Predictions of a model fitted to DFT

crystal & space group & system & theory & remark & result \\
\hline
P4/nmm AgLaOS(001) on Fm-3m MgS(100) & - & - & ML-r2SCAN+rVV10 with HSE06 band edges & - & valence-band offset (AgLaOS minus MgS) 1.38 eV \\
GdB6 on BeTe(110) & - & - & ML-r2SCAN meta-GGA & - & interface energy 0.81 J m-2 \\
LaOs$_{2}$Al$_{10}$ & #63 & - & ML-r2SCAN meta-GGA & - & ΔH$_{f}$ -0.51 eV per atom \\
trigonal SnS$_{2}$(0001)/orthorhombic Ba$_{2}$ZnSb$_{2}$(110) interface & - & - & ML-r2SCAN+rVV10 with HSE06 band edges & - & valence-band offset (SnS$_{2}$ minus Ba$_{2}$ZnSb$_{2}$) -2.02 eV \\
interface between Zn(0001) and C-ended Ti$_{3}$AlC(001) & - & - & ML-r2SCAN+rVV10 & this method failed a lab check & interfacial work of separation 2.06 J m-2 \\
ZnAg$_{4}$PdAu$_{8}$ & #65 & - & ML-r2SCAN meta-GGA & - & predicted energy band gap 0.00 eV \\
Ni$_{2}$MnO$_{4}$ & #74 & - & ML-HSE06 hybrid DFT & - & predicted energy band gap 1.87 eV \\
(210) HfZn$_{2}$V surface & #123 & - & ML-DFT (PBEsol) & - & surface energy per unit area 2.08 J m-2 \\
Ag$_{2}$BeSnS$_{4}$ & #82 & Sn antisite on the S site (Sn$_{\mathrm{S}}$) & ML-r2SCAN with HSE06 band edges & further charges may be stable & (0/−1) thermodynamic transition level above the valence band edge 1.65 eV \\
Ir(100) contact to 1L GaS & - & - & ML-r2SCAN+rVV10 & - & W$_{ad}$ (unrelaxed) 1.44 J m-2 \\
Ta(110) contact to 1L MoS$_{2}$ & - & - & ML-r2SCAN+rVV10 & - & W$_{ad}$ (unrelaxed) 2.43 J m-2 \\
amorphous Si–As–Se–S (8 at.% Si, 38 at.% As, 43 at.% Se and 11 at.% S) & - & - & an ML model of a learned potential & - & density 3.73 g cm⁻³ \\